Machine-learning estimates, not calculations

| Compound | Theory | Remark | Work of separation [J/m²] |
|---|---|---|---|
| interface between Tl(0001) and rhombohedral trifluoride-structured AlF3(11−20) | estimated r2SCAN+rVV10 | this method failed a lab check: a work of adhesion's change between two substrates | 0.3 |
| P63/mmc Be(10-10) on P63/mmc Hf(10-11) | estimated r2SCAN+rVV10 | - | 3.8 |
| film of LiI(110) [Fm-3m] on Ag3PO4(110) [P-43n] | estimated r2SCAN+rVV10 | - | 0.72 |
| Ru(0001) on GaN(10−10) (wurtzite structure) | estimated r2SCAN+rVV10 | this method failed its lab check | 2.57 |
| Pbcn Mo2C(010) on P42/mnm Ti2N(111) | estimated r2SCAN+rVV10 | - | 4.59 |
| film of Sn2S3(101) [Pnma] on Sb2S3(101) [Pnma] | estimated r2SCAN+rVV10 | - | 0.33 |
| film of Pd2Si(10-10) [P-62m] on Mo(110) [Im-3m] | estimated r2SCAN+rVV10 | - | 4.27 |
| film of Y3Ge5(001) [Fdd2] on Sn(110) [I41/amd] | estimated r2SCAN+rVV10 | - | 1.28 |
| film of Cr3C(001) [Pnma] on BiVO4(11-1) [C2/c] | estimated r2SCAN+rVV10 | this method failed a lab check: work of separation | 2.54 |
| film of Cr(111) [Im-3m] on Cr2AlC(0001) [P63/mmc] | estimated r2SCAN+rVV10 | - | 4.57 |
| film of Cu(100) [Fm-3m] on ZnS(0001)A [P63mc] | estimated r2SCAN+rVV10 | this method failed a lab check: work of separation | 1.54 |
| Fm-3m MgSe(100) on I41/a BaMoO4(112) | estimated r2SCAN+rVV10 | - | 0.72 |
| film of Li2AgSb(100) [F-43m] on HgCdTe2(001) [P-4m2] [zincblende (100)] | estimated r2SCAN+rVV10 | - | 0.99 |
| film of ScNi2(110) [Fd-3m] on V3Sn(100) [Pm-3n] | estimated r2SCAN+rVV10 | - | 4.13 |
| film of YSi(111) [Cmcm] on RuAl(100) [Pm-3m] | estimated r2SCAN+rVV10 | - | 5.05 |
| film of Al(111) [Fm-3m] on ThSe(100) [Fm-3m] | estimated r2SCAN+rVV10 | - | 1.43 |